{"compound": "BeZnGe₂As₄", "space_group": "I4̄, No. 82", "system": "As vacancy (V(As))", "method": "ML-hybrid DFT (HSE06)", "remark": "further charges may be stable", "E(0/1+) - E_VBM [eV]": 0.1}
{"compound": "Zn₂Sn₂As₃P", "space_group": "C2, No. 5", "system": "Sb on the Sn site (Sb(Sn))", "method": "ML-r2SCAN+rVV10 with HSE06 band edges", "remark": "further charges may be stable", "E(0/1+) - E_VBM [eV]": 0.9}
{"compound": "GeAs2O7", "space_group": "P42/mnm", "system": "Bi on Ge's site", "method": "ML-DD-RSH-CAM", "remark": "further charges may be stable", "E(0/1+) - E_VBM [eV]": 3.5}
{"compound": "tin(II) methylphosphonate", "space_group": "P2₁/c, No. 14", "system": "H vacancy (V(H))", "method": "ML-r2SCAN+rVV10 with HSE06 band edges", "remark": "further charges may be stable", "E(0/1+) - E_VBM [eV]": 1.4}
{"compound": "CdSrS2", "space_group": "P-4m2", "system": "S on Sr's site", "method": "ML-r2SCAN with HSE06 band edges", "remark": "further charges may be stable", "E(0/1+) - E_VBM [eV]": 0.8}
{"compound": "Zn₄MoO₇", "space_group": "R3, No. 146", "system": "Pt on the Mo site (Pt(Mo))", "method": "ML-DD-RSH-CAM", "remark": "further charges may be stable", "E(0/1+) - E_VBM [eV]": 1.6}
{"compound": "Ca₂TeSe", "space_group": "P4̄m2, No. 115", "system": "Se-on-Ca antisite (Se(Ca))", "method": "ML-r2SCAN+rVV10 with HSE06 band edges", "remark": "further charges may be stable", "E(0/1+) - E_VBM [eV]": 0.8}
{"compound": "K2Li4Hg3Ge3Se3S9", "space_group": "P-1", "system": "Sm on Hg's site", "method": "ML-hybrid DFT (HSE06)", "remark": "further charges may be stable; 4f levels left out", "E(0/1+) - E_VBM [eV]": 2.3}
{"compound": "SmScSeS₂", "space_group": "Pna2₁, No. 33", "system": "F on the S site (F(S))", "method": "ML-hybrid DFT (HSE06)", "remark": "further charges may be stable; 4f levels left out", "E(0/1+) - E_VBM [eV]": 2.3}
{"compound": "ThZr₂CuNi₂Sb₄", "space_group": "P2₁, No. 4", "system": "O on the Sb site (O(Sb))", "method": "ML-r2SCAN with HSE06 band edges", "remark": "further charges may be stable", "E(0/1+) - E_VBM [eV]": 0.3}
{"compound": "Y₃ONS₂", "space_group": "C2/m, No. 12", "system": "C on the N site (C(N))", "method": "ML-hybrid DFT (HSE06)", "remark": "further charges may be stable", "E(0/1+) - E_VBM [eV]": 1.1}
{"compound": "SrZnTe₂O₇", "space_group": "Ama2, No. 40", "system": "Cl on the O site (Cl(O))", "method": "ML-r2SCAN with HSE06 band edges", "remark": "further charges may be stable", "E(0/1+) - E_VBM [eV]": 2.6}